Neural-network predictions for real and hypothetical materials (not calculations):

When a (110) slab of KBeCrS$_{3}$ (potassium beryllium chromium sulfide) (space group Cmcm, No. 63) is calculated with ML-r2SCAN, the ionization potential is 4.28 eV.
We ran ML-r2SCAN+U+rVV10 on O$_{6}$SiV$_{2}$(100) surface (space group C2, No. 5) and found that its ionization potential is 6.51 eV.